Estimates for ideal, clean interfaces

Nb(110)–CoO-terminated delafossite-structured PtCoO₂(011̄1) interface | ML-estimated r2SCAN+rVV10 (remark: this method has passed no lab check, and failed one on pairs that react) | work of separation W_sep 4.03 J m⁻²
RuAl(110)–scheelite-structured BaWO₄(001) interface | ML-estimated r2SCAN+rVV10 (remark: this method failed a lab check: a work of adhesion's change between two substrates) | work of separation W_sep 0.62 J m⁻²